Neural-network predictions for known or invented materials (not simulated directly).

- Ba27O26Se (F-43m): ML-DFT-HSE06 estimated band gap 3.24 eV